Estimated by a model fitted to DFT

ML-estimated HSE06 predicts that Mg on Ga's site next to interstitial K in β-Ga2O3 has a binding energy (positive if they attract) (Fermi level at the host's own trapped hole's level) of 0.19 eV. ML-estimated r2SCAN predicts that Zn migration by the vacancy mechanism in Mo (Im-3m) (bcc, on Mo's site, paired with a vacancy of Mo) has a migration barrier of 1.49 eV. ML-estimated HSE06 gives the Ga_Hf-O_Hf complex in HfZrO4 (Pc) (an ordered alloy) (remark: shallow levels aren't counted) a transition level above valence band (+1/0) of 1.36 eV. ML-HSE06 predicts that In on Si's site next to interstitial vanadium (V, which isn't a vacancy) in diamond cubic Si (Fd-3m) has a binding energy (positive if they attract) (In_Si(-1) + vanadium_i(+1) → In_Si–vanadium_i(0)) of 0.7 eV. ML-estimated HSE06 predicts that Ca on Y's site next to interstitial Co in bixbyite Y2O3 (remark: shallow levels aren't counted) has a transition level above valence band (+1/0) of 2.76 eV. ML-HSE06 predicts that the 1NN complex of substitutional C on the N site with Ni at a site normally held by Ga in wurtzite GaN (remark: shallow levels aren't counted) has an energy of the 0/-1 transition above the valence band top of 1.38 eV. estimated HSE06 gives Re substituting for Hf and substitutional C on the O site on neighbouring sites in monoclinic HfO2 a binding energy evaluated at the conduction band's bottom of -0.37 eV. ML-HSE06 gives Ba on Ti's site next to Y on Ti's site in tetragonal SrTiO3 a binding energy (positive if they attract) (Ba_Ti(0) + Y_Ti(-1) + h⁺ → Ba_Ti–Y_Ti(0)) of 0.19 eV. ML-predicted HSE06 gives the Be_Sn-Nb_Sn complex in rutile SnO2 (P42/mnm) a stabilization energy of the pair in Be_Sn(+1) + Nb_Sn(+1) → Be_Sn–Nb_Sn(+2) of 0.12 eV. ML-estimated HSE06 gives the K_Sn substitutional defect directly beside the Ge_Sn substitutional defect in alpha-SnO a binding energy evaluated at the conduction band's bottom of 0.15 eV. ML-estimated HSE06 gives an interstitial O atom immediately neighbouring K at an interstitial site in zinc-blende SiGe (F-43m) (an ordered alloy) a stabilization energy of the pair in K_i(+1) + O_i(0) → K_i–O_i(+1) of 0.35 eV. ML-r2SCAN gives Re migration by the interstitial mechanism in GaP (F-43m) (zinc-blende, charge -1) an energy barrier for diffusion (excluding formation) of 1.09 eV. ML-predicted HSE06 gives the Ba_Zr substitutional defect immediately neighbouring the Cu_Zr substitutional defect in monoclinic ZrO2 (P21/c) a binding energy of the pair in charge state -1 of 1.82 eV. ML-predicted HSE06 predicts that a complex of tellurium on the oxygen site and a Zr_Ge substitution in rutile GeO2 (P42/mnm) has a pair binding energy at total charge +5 of 0.8 eV. ML-estimated HSE06 predicts that substitutional As on the La sublattice paired with a Ca atom occupying a La site in rhombohedral LaAlO3 has a charge-conserving binding energy for As_La(+2) + Ca_La(-1) → As_La–Ca_La(+1) of 0.41 eV. ML-estimated HSE06 gives a nearest-neighbor pair of titanium at an aluminum site and tin in place of one aluminum atom in wurtzite AlN (P63mc) a binding energy (positive if they attract) (between neutral defects) of 0.66 eV. ML-HSE06 predicts that the 1NN complex of Te on the O sublattice with Sn on the Mg sublattice in periclase (MgO) has a neutral-state association energy of 0.6 eV. ML-HSE06 predicts that the Al_Ga-Ca_Zn complex in crystalline InGaZnO4, with Ga and Zn ordered in rows has a binding energy (positive if they attract) (Al_Ga(0) + Ca_Zn(+1) → Al_Ga–Ca_Zn(+1)) of 0.02 eV. estimated HSE06 predicts that a complex of an extra Cl atom between lattice sites and O at an interstitial site at nearest-neighbour separation in fluorite CaF2 (remark: shallow levels aren't counted) has a -2/-3 thermodynamic level (from VBM) of 5.38 eV. surrogate r2SCAN predicts that Nb in interstitial configuration, q = +2 in SiO2 (P3221) (α-quartz) has an activation energy for migration of 0.6 eV. ML-predicted r2SCAN gives S on Co moving with a neighbouring V_Co in CoSi2 (fluorite-type) a kinetic barrier to long-range diffusion of 3.16 eV. ML-predicted HSE06 gives the nearest-neighbour pair of Cl occupying one C site and P on the Si sublattice in 3C-SiC a binding energy (positive if they attract) (Cl_C(+1) + P_Si(+1) + 2 e⁻ → Cl_C–P_Si(0)) of 0.87 eV. ML-predicted HSE06 gives Ca on Ga's site next to interstitial Cr in zinc-blende GaAs (remark: shallow levels aren't counted) a ε(0/-1) referenced to the valence band edge of 1.35 eV. surrogate HSE06 gives Cu in place of one Zn atom next to Zr on the Zn site in wurtzite ZnO a defect-pair binding energy for Cu_Zn(0) + Zr_Zn(+2) + e⁻ → Cu_Zn–Zr_Zn(+1) of 0.83 eV.